- melt-quenched amorphous HfLaWOx (Hf:La:W = 39:32:29): ML-r²SCAN+rVV10 (remark: a learned potential made the glass) mass density ρm 7.3 g cm⁻³
- Ba₂Au₅Sn₃ (Ibam, No. 72): ML-r2SCAN estimated energy band gap 0.0 eV
- NiAs contact on AlGaSb₂ (110): ML-r2SCAN interface energy E_int 0.6 J/m^2
- NbAsO₄ (Pnma, No. 62): ML-r²SCANh static dielectric constant 21